{"formula": "orthorhombic ThSe₂ (thorium diselenide)", "sg": "Pnma", "xc": "ML-r2SCAN+rVV10", "mean electron mass [electron masses]": 0.7}
{"formula": "triclinic RbIrPdBr₆", "sg": "P1", "xc": "ML-r2SCAN+U+rVV10", "mean electron mass [electron masses]": 4}
{"formula": "Na3ScICl7", "sg": "R3", "xc": "ML-r2SCAN+rVV10", "mean electron mass [electron masses]": 9}
{"formula": "hexagonal AgBr (silver(I) bromide)", "sg": "P6₃/mcm", "xc": "ML-r²SCAN", "mean electron mass [electron masses]": 0.24}
{"formula": "monoclinic K₂Fe₃Sn₂Sb₃O₁₇", "sg": "P2₁/c", "xc": "ML-r2SCAN+U", "mean electron mass [electron masses]": 2.1}
{"formula": "tetragonal LaNbO₄ (lanthanum niobate)", "sg": "I4₁/a", "xc": "ML-r2SCAN+rVV10", "mean electron mass [electron masses]": 4}
{"formula": "triclinic C₁₁H₁₀F₂O₂", "sg": "P-1", "xc": "ML-r2SCAN+rVV10", "mean electron mass [electron masses]": 7}
{"formula": "triclinic YCoO₃ (yttrium cobaltite)", "sg": "P-1", "xc": "ML-r2SCAN+U", "mean electron mass [electron masses]": 5}